Properties predicted by machine learning for known or invented materials (not simulated directly)

## Pm-3m NiAl(110) on Pm-3m SrTiO3(100)
ML-r2SCAN+rVV10 results
remark: this method failed a lab check
work per unit area to separate the interface into two free surfaces: 1.42 J/m^2

## Lu3O2F5 in Pnma, at 300 K
ML-DFT-r2SCAN results
isotopically pure κph: 2.67 W/(m·K)

## Ba8Sr8Ti15GeO48 in Imm2
ML-r2SCANh results
estimated bandgap energy: 3.26 eV

## Ge dissolved in Cu at 900 K
ML-DFT-r2SCAN results
free energy of grain boundary segregation: -0.37 eV

## Li2GeP2 in Ibam
ML-r2SCAN+rVV10 results
conduction-band effective mass: 0.47 m_0

## Co5RhAl6 in Cmmm
ML-DFT-r2SCAN results
estimated bandgap energy: 0.00 eV

## gallium nitride (000-1)/VPd3 interface
ML-r2SCAN with HSE06 band edges results
remark: this method failed a lab check
Schottky barrier Φn: 1.36 eV

## Y3PtAl3Ge2 (10-10) surface in P-62m
ML-RPBE results
E_ads(O) from RPBE: -2.29 eV